- Mo3Bi(130) surface in Cmmm, orthorhombic: ML-RPBE work function 3.98 eV